Machine-learning estimates, not calculations

TmAu(111) [Pm-3m] with a SmRh(111) [Pm-3m] overlayer; estimated r2SCAN+rVV10; interface separation energy 3.41 J/m^2